Estimates, from a fitted model

ML-estimated heat conductivity [W/m·K]
MgPbF4, 1.51
CdTe0.94Se0.06, 2.97
Na4PbSe3, 1.09
Mn5Si0.33P0.67B2, 9.7
Ba0.99La0.01SnO3, 8.6
Ca2ZnC2O7, 1.92
ZnSc2Te0.37Se3.63, 1.87
Zn6SeS5, 7.0
Ag2RhF6, 1.14
K4PdBr2Cl4, 0.77
Ca5NbN5 (space group Pbcm), 3.46
Na2PO3F, 1.87
EuFSnBiS3, 0.75
Cu3NbS3.3Se0.7, 2.88
Bi2NiO4, 2.00
Li2BaSnF8, 1.71
Sr(HO)2, 8.1
Ni3Sn2Te2, 18.1
TlGaO2 (space group I4/mcm), 2.46
Mg4Ta2O1.8S7.2, 1.85
Ba3Be2ICl9, 0.72
Nb0.75Zr0.25C0.94, 39.4
InGeS3, 1.89
NiO2, 61